{"formula": "HfZn₅", "sg": "Cmmm, orthorhombic", "xc": "ML-r2SCAN", "absorption cross section per unit volume of a small sphere in water from 400 to 700 nm [μm²/μm³]": 13.7}
{"formula": "CaGeSeO₆", "sg": "P3̄1c, trigonal", "xc": "ML-r2SCAN shifted to the HSE06 gap", "direct absorption onset at α = 10 μm⁻¹ [eV]": 5.73}
{"formula": "Ra2Fe2SiH4C2O9", "sg": "P21", "xc": "ML-r2SCAN", "characteristic Debye temperature Θ [K]": 298}
{"formula": "NaCu₄Se₃", "sg": "P4/mmm, tetragonal", "xc": "ML-r2SCAN", "K [GPa]": 51}